# Neural-network predictions

We ran ML-r2SCAN and r2SCAN+rVV10 on In7AlSb8 [F-43m] and found that its low-frequency dielectric constant is 16.0. When a (010)-oriented LaNp3O11Sr2 surface [Immm] (from the bulk band edges) is calculated with ML-hybrid DFT (HSE06), the ionization energy is 5.55 eV. We ran ML-DFT (r2SCAN) on crystalline FeZr in contact with a-Al2O3, with 2 O/nm² at the interface (remark: a learned potential made the glass) and found that its work of separation W_sep without relaxation is 3.30 J m⁻². We ran an ML model of a dielectric-dependent hybrid+SOC on the Sr0.5Pb0.5Zr0.25Sn0.75O3/SrTiO3 heterojunction, (001) orientation, at the in-plane lattice constant of LaScO3 (remark: this method failed a lab check) and found that its barrier height for electrons going from Sr0.5Pb0.5Zr0.25Sn0.75O3 to SrTiO3 is -1.19 eV.